Within ML-r2SCAN+rVV10, a-Si0.86La0.07Zr0.07O1.96 (remark: a learned potential made the glass) is found to have a formation energy per atom (E_form) of -3.07 eV per atom.